Surrogate-model predictions

Calculations on the PdTe(0001) (P63/mmc)/Li2PdO2(001) (Immm) interface with surrogate r2SCAN+rVV10 (remark: this method failed a lab check: work of separation) yield an interfacial work of separation of 0.44 J m⁻².

Calculations on Fddd TiSi2(010) on I4/mmm In(110) with surrogate r2SCAN+rVV10 yield an interfacial work of separation of 1.58 J m⁻².

With surrogate r2SCAN+rVV10, we obtain for the NbIr(100) (P4/mmm)/Nb3B2(100) (P4/mbm) interface an interfacial work of separation of 5.66 J m⁻².

Calculations on the Ta3B2(111) (P4/mbm)/HfTe2(0001) (P-3m1) interface with surrogate r2SCAN+rVV10 yield an interfacial work of separation of 1.32 J m⁻².

With surrogate r2SCAN+rVV10, we obtain for the SmRh(110) (Pm-3m)/As(0001) (R-3m) interface an interfacial work of separation of 1.73 J m⁻².

With surrogate r2SCAN+rVV10, we obtain for the YSi(111) (Cmcm)/HfMo2(110) (Fd-3m) interface an interfacial work of separation of 3.17 J m⁻².

Calculations on the ZnO(10-10) (P63mc)/RbHoSe2(10-11) (R-3m) interface with surrogate r2SCAN+rVV10 yield an interfacial work of separation of 0.68 J m⁻².

Calculations on Y(0001) on TiAl-ended Ti3AlN(111) (antiperovskite structure) with surrogate r2SCAN+rVV10 (remark: this method has passed no lab check, and failed one on pairs that react) yield an interfacial work of separation of 2.86 J m⁻².

Calculations on Al(111) on top of SrMoO3(110) with surrogate r2SCAN+rVV10 (remark: this method has passed no lab check, and failed one on pairs that react) yield an interfacial work of separation of 1.67 J m⁻².

With surrogate r2SCAN+rVV10, we obtain for the Zr(10-10) (P63/mmc)/NbAu2(10-10) (P6/mmm) interface an interfacial work of separation of 4.2 J m⁻².

With surrogate r2SCAN+rVV10, we obtain for the ZrSiO4(100) (I41/amd)/MnO(100) (Fm-3m) interface an interfacial work of separation of 1.07 J m⁻².

Calculations on the Mo3Te4(11-20) (R-3)/AlAs(110) (F-43m) interface with surrogate r2SCAN+rVV10 (remark: this method failed a lab check: work of separation) yield an interfacial work of separation of 0.55 J m⁻².

Calculations on the CoSn(0001) (P6/mmm)/NdCd(100) (Pm-3m) interface with surrogate r2SCAN+rVV10 yield an interfacial work of separation of 3.53 J m⁻².

With surrogate r2SCAN+rVV10, we obtain for the Ir2Si(001) (Pnma)/AlInN2(110) (Pmc21) [wurtzite (10-10)] interface (remark: this method failed a lab check: work of separation) an interfacial work of separation of 2.39 J m⁻².

Calculations on the V6Si5(110) (Ibam)/Li(111) (Im-3m) interface with surrogate r2SCAN+rVV10 yield an interfacial work of separation of 2.14 J m⁻².

With surrogate r2SCAN+rVV10, we obtain for the TiAlN2(110) (P4/mmm) [rock salt (100)]/NiSb(10-11) (P63/mmc) interface an interfacial work of separation of 2.09 J m⁻².